- Sr7V2SiS14O5 in P-6c2, for T = 300 K: ML-r2SCAN heat-carrier mean free path (median) 12 nm
- strontium oxide SrO2 in Immm, for T = 300 K: ML-r2SCAN heat-carrier mean free path (median) 15 nm
- calcium aluminum telluride CaAl2Te4 in I-4, for T = 300 K: ML-r2SCAN+rVV10 heat-carrier mean free path (median) 8 nm
- Cs2LiScBr6 in R-3m, at 300 K: ML-r2SCAN+rVV10 heat-carrier mean free path (median) 7 nm
- CaMnSbO7 in P-3, at 300 K: ML-r2SCAN+U heat-carrier mean free path (median) 21 nm
- BVO4 in I41/a, at 300 K: ML-r2SCAN heat-carrier mean free path (median) 23 nm
- zinc cobalt rhodium oxide ZnCo2RhO6 in P1, for T = 300 K: ML-r2SCAN+U heat-carrier mean free path (median) 48 nm
- Ca2Nb2O7 in Pna21, at 300 K: ML-r2SCAN heat-carrier mean free path (median) 14 nm
- LiZn2AgBiAs3 in P-3m1, for T = 300 K: ML-r2SCAN+rVV10 heat-carrier mean free path (median) 7 nm
- Nd2Se3 in Fddd, at 300 K: ML-r2SCAN heat-carrier mean free path (median) 42 nm
- bismuth aluminum selenide BiAlSe in P21/m, for T = 300 K: ML-r2SCAN+rVV10 heat-carrier mean free path (median) 28 nm
- Bi2TeSe5 in P21/m, at 300 K: ML-r2SCAN+rVV10 heat-carrier mean free path (median) 14 nm